At the ML-r²SCAN+rVV10 level, tetragonal Ag2MgSiTe4 in #121 shows an estimated logarithmic volume derivative of the minimum direct bandgap of -2.9 eV.
According to ML-r²SCAN and HSE06, hexagonal La3NiInS7 in #173 has a maximum d33 over all directions of 22 pC/N.
At the ML-r²SCAN+U level, hexagonal Cd5Cr3O12Cl in #173 shows a Debye temperature from the mean phonon frequency of 629 K.
According to ML-r²SCAN, rhombohedral Mn2GaCr3Se8 in #166 (T/K = 300) has a heat-carrier mean free path (median) of 103 nm.
At the ML-r²SCAN+rVV10 level, orthorhombic Y4Bi2S9 in #62 shows a second-order elastic constant C66 of 36 GPa.
According to ML-r²SCAN+rVV10 shifted to the HSE06 gap, monoclinic Na2ScInBr6 in #5 has an estimated absorption onset energy minus bandgap of 0.15 eV.
At the ML-r²SCAN level, a (1 0 0) slab of monoclinic MgMo2O7 (magnesium dimolybdate) in #14 shows an energy of occupied surface states above the valence band maximum of 0.36 eV.
At the ML-r²SCAN level, La3Cd3Bi4Se in P-43m shows a position of the lowest plasmon resonance of 12 eV.
At the ML-r²SCAN with HSE06 band edges level, Mg on Er's site in ErPO4 in I41/amd (remark: further charges may be stable; 4f levels left out) shows a (+/0) CTL below the CBM of 7.6 eV.
At the ML-r²SCAN level, trigonal Ca3PbHf2O9 in #164 shows an electron eff. mass (ab plane) of 0.6 m_0.
At the ML-r²SCAN+rVV10 level, orthorhombic Sr2SnSe5 in #18 shows an electron effective mass me* along the c direction of 0.5 m_0.
According to ML-r²SCAN, cubic Ca3SnSe in #221 has a second-order elastic constant C11 of 99 GPa.
At the ML-r²SCAN shifted to the HSE06 gap level, orthorhombic HfZr2Sc4Pb2O15 in #26 shows a direct absorption onset at α = 1 μm⁻¹ of 3.1 eV.
According to ML-r²SCAN, a neutral N vacancy in NaAl4CN3 in Pmma has a M_tot(with vacancy) − M_tot(pristine) of 0.69 μ_B.
At the ML-r²SCAN level, Ti4Fe7Ge in P-3m1 shows a net magnetic moment μ of 0.91 μB per atom.
According to ML-r²SCAN, monoclinic Gd4Er2Si4S17 in #4 has a phonon free energy Fph(100 K) of 41 meV per atom.